Rough figures, taken from calculations and perturbed at random

{"formula": "silicon", "case": "S_Si-Zn_Si complex", "xc": "approximate HSE06", "binding energy of the complex formed via S_Si(+2) + Zn_Si(-1) → S_Si–Zn_Si(+1) [eV]": 1.93}
{"formula": "zinc-blende SiGe", "sg": "F-43m", "case": "complex of a vacancy on the Si sublattice and P at a site normally held by Ge at nearest-neighbour separation, an ordered alloy", "xc": "approximate HSE06", "binding energy of the complex formed via P_Ge(+1) + v_Si(-1) → P_Ge–v_Si(0) [eV]": 0.86}
{"formula": "HfZrO4", "sg": "Pc", "case": "O_i defect and O at an interstitial site side by side, an ordered alloy", "xc": "approximate HSE06", "binding energy (positive if they attract) (between neutral defects) [eV]": -0.33}
{"formula": "wurtzite GaN", "sg": "P63mc", "case": "complex of germanium on the gallium site and a phosphorus atom occupying a nitrogen site", "xc": "approximate HSE06", "charge-neutral pair binding energy [eV]": 0.65}